Machine-learning estimates, not calculations

Formula; Functional; Remark; Ideal work of separation [J/m^2]
tetragonal Pb2ZrTiO6(110) [perovskite (100)]/cubic MgAl2O4(100) stack; ML-estimated r²SCAN+rVV10; -; 2.41
MoSi2-type TaNi2(001)/tetragonal W2B(001) stack; ML-estimated r²SCAN+rVV10; -; 5.31
α-Ta(110)/monoclinic As2Te3(201) stack; ML-estimated r²SCAN+rVV10; this method failed a lab check: work of separation; 2.95
orthorhombic Ni3B(010)/B2 VTc(110) stack; ML-estimated r²SCAN+rVV10; -; 5.31
Fm-3m TiC(100) on R-3m MoB2(10-14); ML-estimated r²SCAN+rVV10; -; 2.98
cubic Mg2Sn(111)/tetragonal SrO2(001) stack; ML-estimated r²SCAN+rVV10; -; 1.29
I41md NbAs(001) on Pm-3m Pd3Sn(100); ML-estimated r²SCAN+rVV10; -; 3.82
hexagonal AuSn(0001)/rhombohedral InF3(0001) stack; ML-estimated r²SCAN+rVV10; this method failed a lab check: work of separation; 0.57
MoO2(100) (tugarinovite type)–Ce(001) interface; ML-estimated r²SCAN+rVV10; this method has passed no lab check, and failed one on pairs that react; 2.96
cubic TaN(100)/hexagonal Nb2AlC(0001) stack; ML-estimated r²SCAN+rVV10; -; 3.88
β-Ta2N(10-10)/orthorhombic MgTi2O5(110) stack; ML-estimated r²SCAN+rVV10; this method failed a lab check: work of separation; 2.41
cubic NiAl(110)/B2 TiTc(110) stack; ML-estimated r²SCAN+rVV10; -; 4.01
cubic Si(110)/orthorhombic Sr2Ta2O7(010) stack; ML-estimated r²SCAN+rVV10; -; 0.96
tetragonal MoSi2(001)/rutile IrO2(110) stack; ML-estimated r²SCAN+rVV10; -; 4.14
α-W(111)/PbFCl-type BaHBr(001) stack; ML-estimated r²SCAN+rVV10; this method failed a lab check: work of separation; 0.61
cubic TiRu(110)/tetragonal V8N(100) stack; ML-estimated r²SCAN+rVV10; -; 6.01
cubic SrMg(110)/rhombohedral BaTiO3(11-20) stack; ML-estimated r²SCAN+rVV10; this method failed a lab check: work of separation; 1.9
tetragonal SrGa4(112)/WC-type ZrTe(10-10) stack; ML-estimated r²SCAN+rVV10; -; 0.7
Co-terminated CoSi(111) (FeSi type)–Cu(111) interface; ML-estimated r²SCAN+rVV10; this method has passed no lab check, and failed one on pairs that react; 2.92
hexagonal NiSb(10-11)/cubic GaP(110) stack; ML-estimated r²SCAN+rVV10; this method failed a lab check: work of separation; 1.52
Cmce Bi2TeO6(110) on Fm-3m RbF(100); ML-estimated r²SCAN+rVV10; -; 0.51
P-4m2 CdZnTe2(100) [zincblende (110)] on Pnma LaCrO3(100); ML-estimated r²SCAN+rVV10; -; 0.82
CsCl-type HoHg(100)/cubic GaSb(110) stack; ML-estimated r²SCAN+rVV10; this method failed a lab check: work of separation; 2.12
tetragonal Ta2Se(001)/orthorhombic AlInN2(010) [wurtzite (10-10)] stack; ML-estimated r²SCAN+rVV10; this method failed a lab check: work of separation; 0.61